# ML estimates (not simulated directly)

When LaHf<sub>2</sub>Ti<sub>4</sub>N<sub>2</sub> (Fm-3m) is calculated with ML-r²SCAN, the electron-phonon resistivity at 300 K is 73 micro-ohm cm.